Surrogate-model predictions for possibly hypothetical materials (not simulated directly).

When a Ti2Ga contact on β-Ga2O3(100) is calculated with ML-r²SCAN with HSE06 band edges (remark: this method failed a lab check), the Schottky barrier to the conduction band is 0.09 eV.